Calculated results with some random noise added

[approximate HSE06] α-Al2O3, Y substituting for Al in the first coordination shell of the Ca_Al substitutional defect: ε(0/-1) above the valence band maximum = 0.96 eV
[approximate HSE06] quartz (SiO2) in P3221, vacancy on the Si sublattice and substitutional F on the O site on neighbouring sites (remark: F_O–v_Si(-3) may not be converged): thermodynamic charge transition level (-2/-3) from the valence band = 4.75 eV
[approximate HSE06] cubic Y2O3 in Ia-3, Ge on Y's site next to interstitial O (remark: Ge_Y–O_i(-1) is lower with its parts further apart): (-1/-3) level measured from the valence band maximum = 4.04 eV
[approximate HSE06] wurtzite GaN in P63mc, Li on Ga's site next to Sn on Ga's site: transition level above valence band (+1/0) = 0.39 eV